Within ML-DFT (r2SCAN), SrRu2Ge2 (I4/mmm) (remark: without LO-TO splitting) is found to have a maximum zone-center phonon frequency (no LO-TO splitting) of 273 cm^-1.
LiBSe2 (I-42d) was studied in ML-r2SCANh (remark: without LO-TO splitting), where its maximum zone-center phonon frequency (no LO-TO splitting) equals 602 cm^-1.
Within ML-DFT (r2SCAN), NaInSi2O6 (C2/c) (remark: without LO-TO splitting) is found to have a maximum zone-center phonon frequency (no LO-TO splitting) of 1074 cm^-1.
Na2Co(HPO3)2·2H2O (C2/m) was studied in ML-r2SCAN+U (remark: without LO-TO splitting), where its maximum zone-center phonon frequency (no LO-TO splitting) equals 3469 cm^-1.
Ta2Ir5Si (P-62m) was studied in ML-DFT (r2SCAN) (remark: without LO-TO splitting), where its maximum zone-center phonon frequency (no LO-TO splitting) equals 365 cm^-1.
CsV(AsO4)F (P1) was studied in ML-r2SCAN+U (remark: without LO-TO splitting), where its maximum zone-center phonon frequency (no LO-TO splitting) equals 950 cm^-1.
alpha-BaCaAlF7 was studied in ML-r2SCAN+rVV10 (remark: without LO-TO splitting), where its maximum zone-center phonon frequency (no LO-TO splitting) equals 666 cm^-1.
Ba3Zr3Ti8In3S2 (P4/nmm) was studied in ML-r2SCAN+rVV10 (remark: without LO-TO splitting), where its maximum zone-center phonon frequency (no LO-TO splitting) equals 349 cm^-1.
BaPa2Bi4W2O18 (P-1) was studied in ML-DFT (r2SCAN) (remark: without LO-TO splitting), where its maximum zone-center phonon frequency (no LO-TO splitting) equals 868 cm^-1.
Within ML-r2SCAN0, BaSr3Zn4O8 (C2) (remark: without LO-TO splitting) is found to have a maximum zone-center phonon frequency (no LO-TO splitting) of 648 cm^-1.
Within ML-DFT (r2SCAN), Mn2Ru(CN)6 (P-31m) (remark: without LO-TO splitting) is found to have a maximum zone-center phonon frequency (no LO-TO splitting) of 2197 cm^-1.
Tl2CuCdScTe4 (P-1) was studied in ML-DFT (r2SCAN) (remark: without LO-TO splitting), where its maximum zone-center phonon frequency (no LO-TO splitting) equals 214 cm^-1.